# Neural-network predictions for real and hypothetical materials (not simulated directly)

Formula	Symmetry	Theory	Result
BaBS3	P21/c	ML-DFT-HSE06	electronic permittivity 4.28
UCr4Mo3O24	P4/mcc, no. 124	ML-r²SCAN and r²SCAN+rVV10	electronic permittivity 4.11
CoAlCr4O8	F-43m, no. 216	ML-DFT-HSE06	electronic permittivity 4.56
Pr2Ti2O5Se2	P212121, no. 19	ML-r²SCANh	electronic permittivity 6.22
Ca6Sc3Al3Pb2Se17	P1	ML-r²SCAN and r²SCAN+rVV10	electronic permittivity 6.86
Ca4As2O	I4/mmm	ML-DFT-r2SCAN	electronic permittivity by r2SCAN 6.91
C12H18	R-3, no. 148	ML-DFT-r2SCAN	electronic permittivity 2.68
Ag2ZnScF7	Imm2, no. 44	ML-DFT-r2SCAN	electronic permittivity 2.60
Al5TiO9	P-1, no. 2	ML-DFT-HSE06	electronic permittivity 3.32
Na5ErIn2Mo4O19	P21/c, no. 14	ML-DFT-HSE06	electronic permittivity 3.21
Ca2Mg6SnN6	Cmcm, no. 63	ML-DFT-r2SCAN	electronic permittivity by r2SCAN 6.28
BaGe(BO3)2	R-3	ML-DFT-HSE06	electronic permittivity 3.01
Na6Pa2Ti3Sb4O20	P-1	ML-HSE06, on the structure from r²SCAN+rVV10	electronic permittivity in HSE06 4.26
YMgInCl6	P-31c	ML-DFT-r2SCAN	electronic permittivity by r2SCAN 3.11
BeAl2GeN4	Pmn21, no. 31	ML-DFT-r2SCAN	electronic permittivity 4.49
RbLiPbO3	Cmcm	ML-DFT-r2SCAN	electronic permittivity by r2SCAN 3.84